Machine-learning estimates, not calculations

crystal	theory	remark	work per unit area to separate the interface into two free surfaces [J/m^2]
TbZn(110)/Te(10-10) interface	ML-estimated r2SCAN+rVV10	this method failed a lab check: work of separation	2.25
TiO2(101) (I41/amd)/Sb2TeSe2(0001) interface	ML-estimated r2SCAN+rVV10	-	0.31
Cmcm Hf3AlN(021) on Fm-3m HoAs(100)	ML-estimated r2SCAN+rVV10	-	2.08
Ba3SnO(100)/HfRu(111) interface	ML-estimated r2SCAN+rVV10	-	2.47
ThIr5(10-10)/ScF3(110) interface	ML-estimated r2SCAN+rVV10	this method failed a lab check: work of separation	0.98
TaSe3(10-1)/t-HfO2(101) interface	ML-estimated r2SCAN+rVV10	this method failed a lab check: work of separation	0.31
NbB2(0001)/MoGe2(001) interface	ML-estimated r2SCAN+rVV10	-	4.45
Ru(10-10)/ScNiSb(110) interface	ML-estimated r2SCAN+rVV10	this method failed a lab check: work of separation	3.61
Ta2C(10-10)/NaF(100) interface	ML-estimated r2SCAN+rVV10	this method failed a lab check: work of separation	1.33
IrO2(100)/Pt(110) interface	ML-estimated r2SCAN+rVV10	-	2.54
Pm-3m Cu3Au(100) on P-3m1 Sb2Te(0001)	ML-estimated r2SCAN+rVV10	-	1.44
I4/mmm Pt2Si(112) on P42/mnm GeO2(110)	ML-estimated r2SCAN+rVV10	this method failed a lab check: work of separation	0.88
P4/mmm TiAl(001) on P6/mmm TaB2(10-11)	ML-estimated r2SCAN+rVV10	-	4.76
I41/amd Sn(101) on I4/mmm SrGa4(101)	ML-estimated r2SCAN+rVV10	-	1.19
Na3P(10-10)/YOF(0001) interface	ML-estimated r2SCAN+rVV10	-	0.31
PdAs2(111)/hexagonal CdSe(0001)A interface	ML-estimated r2SCAN+rVV10	this method failed a lab check: work of separation	1.02